Estimates for ideal, clean interfaces

bcc Nb (111)/hexagonal BaAgSb (0001); estimated r2SCAN+rVV10 (remark: this method failed a lab check: work of separation); work of interfacial separation 1.54 J/m2
trigonal HfS$_{2}$ (0001)/wurtz-stannite Cu$_{2}$HgSiS$_{4}$ (010); estimated r2SCAN+rVV10; work of interfacial separation 0.28 J/m2
cubic BaNbO$_{3}$ (100)/cubic SrTl (100); estimated r2SCAN+rVV10; work of interfacial separation 2.29 J/m2
NaCl (001) (rock salt type)/Na (110) interface; estimated r2SCAN+rVV10 (remark: this method failed a lab check: a work of adhesion's change between two substrates); work of separation (WoS) 0.19 J/m2
β-Ta$_{2}$N (0001)/hexagonal SrPd$_{5}$ (10$\bar{1}$0); estimated r2SCAN+rVV10; work of interfacial separation 5.08 J/m2
trigonal Sb$_{2}$Te (0001)/cubic LuMg (110); estimated r2SCAN+rVV10; work of interfacial separation 1.52 J/m2
Pm-3m PdCu3(110) on Pnnm CuSe2(001); estimated r2SCAN+rVV10; work of interfacial separation 2.12 J/m2
cubic ZrC (100)/orthorhombic ScGe (111); estimated r2SCAN+rVV10; work of interfacial separation 1.9 J/m2
orthorhombic KAuO$_{2}$ (010)/cubic AlAs (110); estimated r2SCAN+rVV10; work of interfacial separation 0.36 J/m2
hexagonal Ti (0001)/cubic CeO$_{2}$ (111); estimated r2SCAN+rVV10 (remark: this method failed a lab check: work of separation); work of interfacial separation 3.75 J/m2
Pt(111) on MgTiO3(10−14) (ilmenite structure); estimated r2SCAN+rVV10 (remark: this method failed a lab check: a work of adhesion's change between two substrates); work of separation (WoS) 1.08 J/m2
orthorhombic KNbO$_{3}$ (100)/tetragonal CdGeAs$_{2}$ (100); estimated r2SCAN+rVV10; work of interfacial separation 0.7 J/m2
P-3m1 Ta2C(01-11) on Pm-3m CoAl(100); estimated r2SCAN+rVV10; work of interfacial separation 5.14 J/m2
α-Al (110)/cubic Laves phase ZrW$_{2}$ (111); estimated r2SCAN+rVV10; work of interfacial separation 4.65 J/m2
P4/mbm Ta3B2(111) on P-62m Pt2Ge(10-10); estimated r2SCAN+rVV10; work of interfacial separation 4.5 J/m2
cubic BaNbO$_{3}$ (110)/tetragonal Zr$_{3}$Te (101); estimated r2SCAN+rVV10; work of interfacial separation 1.59 J/m2